Calculated results with some random noise added

{"formula": "wurtzite GaN", "case": "nearest-neighbor pair of a vacant Ga site and Be replacing a Ga atom", "xc": "approximate HSE06", "remark": "Be_Ga–v_Ga(0) can rearrange into a lower defect; Be_Ga–v_Ga can rearrange into a lower defect", "0/-1 thermodynamic level (from VBM) [eV]": 1.02}